Estimates for ideal, clean interfaces

{"compound": "TiN(100)/AcH₂(111)", "method": "ML-predicted r2SCAN+rVV10", "work of separation [J/m²]": 1}
{"compound": "Fe(110)/NiB(111)", "method": "ML-predicted r2SCAN+rVV10", "work of separation [J/m²]": 4.6}
{"compound": "Ti₃AlC(111)/CsCuO(010)", "method": "ML-predicted r2SCAN+rVV10", "remark": "this method failed a lab check: work of separation", "work of separation [J/m²]": 0.8}
{"compound": "Pt(111)/TaN(101̄1) (P6̄m2)", "method": "ML-predicted r2SCAN+rVV10", "work of separation [J/m²]": 5.4}
{"compound": "ThSiO₄(100)/V₂O₅(001)", "method": "ML-predicted r2SCAN+rVV10", "work of separation [J/m²]": 0.7}
{"compound": "Pd₁₆S₇(110)/Ir₃Ge₇(110)", "method": "ML-predicted r2SCAN+rVV10", "work of separation [J/m²]": 2.9}
{"compound": "V₂C(010)/NbP(001)", "method": "ML-predicted r2SCAN+rVV10", "work of separation [J/m²]": 4.4}
{"compound": "TiSi(110)/Nb(110)", "method": "ML-predicted r2SCAN+rVV10", "work of separation [J/m²]": 3.6}